All values below are estimates from a machine-learned model of what the named method would give, not calculations or measurements. Some random noise has been added.

[ML-predicted HSE06] The trapping energy (energy released when the neutral cluster binds one more neutral interstitial) for an interstitial Ag atom attached to a cluster of four Al substituted next to a vacancy in Si (Fd-3m) is 2.4 eV.
ML-predicted HSE06 neutral-pair binding energy for Cd substituting for Si next to Ru on the Ge sublattice in SiGe, ordered as zinc blende (the real alloy is random): 0.4 eV.
For a system consisting of a vacancy whose nearest neighbours include three N in germanium with an extra Cu atom between lattice sites attached (remark: all defects neutral), the ML-predicted HSE06 stepwise interstitial binding energy is 2.6 eV.
The value we adopt for the ML-predicted HSE06 total binding energy (fully separated minus clustered, neutral charge states throughout) of a vacancy with one S and three Be on neighbouring lattice sites in germanium is about 4.5 eV.
With the ML-predicted HSE06 functional, the binding energy (separated minus paired, all defects neutral) for Br substituting for Ge directly beside the Na interstitial in germanium works out to 1.40 eV.
With ML-predicted HSE06, the stepwise interstitial binding energy for germanium containing a single S interstitial attached to the dopant-decorated vacancy BeV (remark: all defects neutral) is about 4.64 eV.
ML-predicted HSE06 | a cluster of one C and two Sn substituted next to a vacancy in germanium (remark: all defects neutral) | cumulative binding energy | about 1.58 eV
This section concerns Sc at an interstitial site immediately neighbouring B at an interstitial site in Si, whose binding energy (drop in energy from two distant neutral defects to one neutral pair) in ML-predicted HSE06 is about 2.0 eV.
The ML-predicted HSE06 pair stabilization energy (energy saved by combining two neutral defects into a neutral complex) for the Cd_Ge substitutional defect and an interstitial S atom in adjacent positions in the Ge lattice is about 0.7 eV.
With exchange and correlation described by ML-predicted HSE06, the binding energy (energy released when two neutral defects form a neutral pair) for a defect pair in Si (Fd-3m) with an extra Cl atom between lattice sites next to Cd on a host lattice site is about 1.3 eV.
With ML-predicted HSE06, the defect-pair binding energy for the 1NN complex of a single Cl interstitial with As at a site normally held by Ge in Ge (remark: all defects neutral) is 0.7 eV.
The ML-predicted HSE06 data give the binding energy (neutral pair relative to its separate neutral parts, positive if bound) for Si with interstitial Zr sitting right next to a single Sn atom replacing Si as 0.7 eV.
In the ML-predicted HSE06 description of a single As3V defect in Si (Fd-3m) after capturing an interstitial Pd atom, the interstitial binding energy (relative to the existing neutral cluster and a distant neutral interstitial, positive if bound) is 2.6 eV.
The value we adopt for the ML-predicted HSE06 pairing energy (isolated neutral defects minus neutral pair, positive if bound) of Pt at a site normally held by Si immediately neighbouring interstitial Mn in Si is about 1.8 eV.
As for one Ni atom in an interstitial position trapped at a vacant lattice site in germanium, the association energy (energy released on pairing, with all species neutral) with ML-predicted HSE06 comes out at 2.81 eV.
Method: ML-predicted HSE06; property: total vacancy-dopant binding energy; structure: a dopant-vacancy complex of composition Se2SnV in silicon (remark: all defects neutral); value: about 6.4 eV.
Density functional theory with ML-predicted HSE06 puts the attachment energy (one extra neutral interstitial joining a neutral cluster, positive if bound) for a single Zr interstitial bound to the vacancy-dopant cluster SV in Ge at 3.2 eV.
